Neural-network predictions for possibly hypothetical materials (not simulated directly):

ML-r2SCAN meta-GGA run on K2CsScF6 [R-3] finished: electron effective mass m* = 0.6 m_0